Estimated by a model fitted to DFT

With ML-predicted r2SCAN+rVV10, we obtain for Fd-3m SrPd2(111) on I4/m Ti4O5(001) a work of separation of 1.52 J/m².
With ML-predicted r2SCAN+rVV10, we obtain for Fm-3m VH2(111) on P-421c Pd4Se(100) a work of separation of 3.03 J/m².
Calculations on the Nb₂B₃(010) (Cmcm)/MgH₂(100) (P4₂/mnm) interface with ML-predicted r2SCAN+rVV10 (remark: this method failed a lab check: work of separation) yield a work of separation of 1.92 J/m².
Calculations on Cmc21 K2S3(110) on R-3m CuCrO2(1-102) with ML-predicted r2SCAN+rVV10 yield a work of separation of 0.66 J/m².
Calculations on the Ir(111) (Fm3̄m)/Ba₂ZnSb₂(010) (Ibam) interface with ML-predicted r2SCAN+rVV10 (remark: this method failed a lab check: work of separation) yield a work of separation of 2.04 J/m².
With ML-predicted r2SCAN+rVV10, we obtain for the Na₃P(101̄0) (P6₃/mmc)/CdSe(0001)B (P6₃mc) interface a work of separation of 1.09 J/m².
Calculations on the Be(0001) (P6₃/mmc)/C(0001) (P6₃/mmc) interface with ML-predicted r2SCAN+rVV10 yield a work of separation of 0.43 J/m².
Calculations on the Ni₃Sn₄(100) (C2/m)/Pt₂Ge(101̄0) (P6̄2m) interface with ML-predicted r2SCAN+rVV10 yield a work of separation of 2.93 J/m².
Calculations on Mg(0001) bonded to MgF₂(100) with ML-predicted r2SCAN+rVV10 (remark: this method failed a lab check: a work of adhesion's change between two substrates) yield a work of separation of 0.3 J/m².
Calculations on the PdHg(110) (P4/mmm)/ZnTiO₃(0001) (R3̄) interface with ML-predicted r2SCAN+rVV10 (remark: this method failed a lab check: work of separation) yield a work of separation of 0.91 J/m².
Calculations on the Ti₅Al₂C₃(0001) (R3̄m)/TaIr₃(111) (Pm3̄m) interface with ML-predicted r2SCAN+rVV10 yield a work of separation of 5.23 J/m².
Calculations on C2/m CoGe(100) on Cmc21 Zn2PN3(100) with ML-predicted r2SCAN+rVV10 (remark: this method failed a lab check: work of separation) yield a work of separation of 1.47 J/m².
With ML-predicted r2SCAN+rVV10, we obtain for the Hf₂Te(001) (C2/m)/Cu(100) (Fm3̄m) interface a work of separation of 1.85 J/m².
With ML-predicted r2SCAN+rVV10, we obtain for the Ni₃Se₂(101̄1) (R32)/TiAlN₂(110) (P4/mmm) [rock salt (100)] interface a work of separation of 1.41 J/m².
Calculations on the VNi₃(101) (I4/mmm)/ZnO(0001)A (P6₃mc) interface with ML-predicted r2SCAN+rVV10 (remark: this method failed a lab check: work of separation) yield a work of separation of 3.8 J/m².
With ML-predicted r2SCAN+rVV10, we obtain for the Hf(101̄0) (P6₃/mmc)/Ni₃Sn₄(100) (C2/m) interface a work of separation of 4.14 J/m².
Calculations on the BiCuS₂(100) (Pnma)/Li₂S(111) (Fm3̄m) interface with ML-predicted r2SCAN+rVV10 yield a work of separation of 0.46 J/m².
Calculations on Pm-3n Mo3Si(110) on Pm-3m CsBr(110) with ML-predicted r2SCAN+rVV10 (remark: this method failed a lab check: work of separation) yield a work of separation of 0.75 J/m².
Calculations on Pt(111) bonded to Al-ended V₂AlC(0001) with ML-predicted r2SCAN+rVV10 (remark: this method has passed no lab check, and failed one on pairs that react) yield a work of separation of 5.12 J/m².
Calculations on P63/mcm Sc5Ge3(10-10) on P-6m2 WC(10-10) with ML-predicted r2SCAN+rVV10 yield a work of separation of 3.64 J/m².
With ML-predicted r2SCAN+rVV10, we obtain for the ZnO(112̄0) (P6₃mc)/Ba₃GeO(010) (Pnma) interface a work of separation of 1.28 J/m².
Calculations on Ag(001) bonded to polar orthorhombic hafnia-structured HfO₂(100) with ML-predicted r2SCAN+rVV10 (remark: this method failed a lab check: a work of adhesion's change between two substrates) yield a work of separation of 0.73 J/m².
With ML-predicted r2SCAN+rVV10, we obtain for the As₂Te₃(100) (C2/m)/TmOI(001) (P4/nmm) interface a work of separation of 0.2 J/m².
With ML-predicted r2SCAN+rVV10, we obtain for the SrGd₂O₄(001) (Pnma)/HfO₂(110) (Fm3̄m) interface a work of separation of 1.74 J/m².